Predictions of a model fitted to DFT for materials that may not exist (not calculations):

We ran ML-r2SCAN, quasi-harmonic to first order on NdAgO₂ (neodymium silver oxide) (space group No. 14) and found that its direction-averaged linear expansion coefficient αL(300 K) computed with the r2SCAN functional is 8.7 ×10⁻⁶ K⁻¹.